Estimates from a network trained on simulations for materials that may not exist (not simulated directly)

ML-r2SCAN+rVV10 with HSE06 band edges gives 1L BiOBr in contact with Ti2CCl2 (remark: this method failed a lab check) an electron barrier height of -0.1 eV.
ML-r2SCAN+rVV10 with HSE06 band edges gives 1L ZrSe2 in contact with TiS2 (remark: this method failed a lab check) an electron barrier height of 0.9 eV.
ML-r2SCAN+rVV10 with HSE06 band edges gives 1L Bi2Te3 in contact with Pt3Sn(111) (remark: this method failed a lab check) an electron barrier height of -0.5 eV.
ML-r2SCAN+rVV10 with HSE06 band edges predicts that 1L Bi2Te3 in contact with NiAl(110) (remark: this method failed a lab check) has an electron barrier height of -0.7 eV.
ML-r2SCAN+rVV10 with HSE06 band edges gives 1L HfS2 in contact with VN(100) (remark: this method failed a lab check) an electron barrier height of 0.3 eV.
ML-r2SCAN+rVV10 with HSE06 band edges predicts that monolayer WSi2N4 on Cu(111) (remark: this method failed a lab check) has an electron barrier height of 1.2 eV.
ML-r2SCAN+rVV10 with HSE06 band edges gives 1L HfSe2 in contact with TiN(100) (remark: this method failed a lab check) an electron barrier height of 0.1 eV.
ML-r2SCAN+rVV10 with HSE06 band edges predicts that 1L GaSe in contact with NiSi2(110) (remark: this method failed a lab check) has an electron barrier height of 1.3 eV.
ML-r2SCAN+rVV10 with HSE06 band edges predicts that 1L HfSe2 in contact with Os(0001) (remark: this method failed a lab check) has an electron barrier height of 0.3 eV.
ML-r2SCAN+rVV10 with HSE06 band edges predicts that monolayer Bi2Se3 on Ti2CCl2 (remark: this method failed a lab check) has an electron barrier height of -0.6 eV.
ML-r2SCAN+rVV10 with HSE06 band edges predicts that monolayer PtSe2 on TiN(100) (remark: this method failed a lab check) has an electron barrier height of 0.5 eV.
ML-r2SCAN+rVV10 with HSE06 band edges gives 1L MoSSe (S side down) in contact with NbS2 (remark: this method failed a lab check) an electron barrier height of 1.5 eV.
ML-r2SCAN+rVV10 with HSE06 band edges gives 1L ZrNCl in contact with Ti(10-11) (remark: this method failed a lab check) an electron barrier height of -0.3 eV.
ML-r2SCAN+rVV10 with HSE06 band edges predicts that 1L SnS2 in contact with PdTe2 (remark: this method failed a lab check) has an electron barrier height of 0.3 eV.
ML-r2SCAN+rVV10 with HSE06 band edges predicts that 1L MoSe2 in contact with Ir(111) (remark: this method failed a lab check) has an electron barrier height of 0.9 eV.
ML-r2SCAN+rVV10 with HSE06 band edges gives 1L MoTe2 in contact with Re(0001) (remark: this method failed a lab check) an electron barrier height of 0.6 eV.
ML-r2SCAN+rVV10 with HSE06 band edges predicts that 1L TiS3 in contact with 1T-TaSe2 (remark: this method failed a lab check) has an electron barrier height of 0.5 eV.
ML-r2SCAN+rVV10 with HSE06 band edges predicts that 1L MoSi2N4 in contact with Sn(100) (remark: this method failed a lab check) has an electron barrier height of 0.4 eV.
ML-r2SCAN+rVV10 with HSE06 band edges predicts that 1L MoS2 in contact with VN(100) (remark: this method failed a lab check) has an electron barrier height of 0.2 eV.
ML-r2SCAN+rVV10 with HSE06 band edges gives 1L HfSe2 in contact with Pt(111) (remark: this method failed a lab check) an electron barrier height of 0.5 eV.
ML-r2SCAN+rVV10 with HSE06 band edges predicts that 1L SnS in contact with Pb(100) (remark: this method failed a lab check) has an electron barrier height of 0.8 eV.
ML-r2SCAN+rVV10 with HSE06 band edges predicts that monolayer BiOBr on Cu(100) (remark: this method failed a lab check) has an electron barrier height of -0.5 eV.
ML-r2SCAN+rVV10 with HSE06 band edges gives 1L GaSe in contact with Ag(100) (remark: this method failed a lab check) an electron barrier height of 0.6 eV.
ML-r2SCAN+rVV10 with HSE06 band edges predicts that monolayer Bi2Se3 on Cu(110) (remark: this method failed a lab check) has an electron barrier height of -0.8 eV.
ML-r2SCAN+rVV10 with HSE06 band edges predicts that 1L GaSe in contact with Ni(110) (remark: this method failed a lab check) has an electron barrier height of 0.9 eV.
ML-r2SCAN+rVV10 with HSE06 band edges predicts that 1L h-BN in contact with Ti2CCl2 (remark: this method failed a lab check) has an electron barrier height of 3.7 eV.
ML-r2SCAN+rVV10 with HSE06 band edges predicts that monolayer PdS2 on CoSi2(110) (remark: this method failed a lab check) has an electron barrier height of 0.8 eV.
ML-r2SCAN+rVV10 with HSE06 band edges gives 1L MoSSe (Se side down) in contact with NiTe2 (remark: this method failed a lab check) an electron barrier height of 1.0 eV.
ML-r2SCAN+rVV10 with HSE06 band edges predicts that monolayer MoSSe (S side down) on Mg(10-10) (remark: this method failed a lab check) has an electron barrier height of 0.3 eV.
ML-r2SCAN+rVV10 with HSE06 band edges gives 1L BiOBr in contact with PdBi2 (remark: this method failed a lab check) an electron barrier height of -0.4 eV.
ML-r2SCAN+rVV10 with HSE06 band edges predicts that 1L phosphorene in contact with PtTe2 (remark: this method failed a lab check) has an electron barrier height of 0.5 eV.
ML-r2SCAN+rVV10 with HSE06 band edges gives 1L PtS2 in contact with Pd(110) (remark: this method failed a lab check) an electron barrier height of 1.2 eV.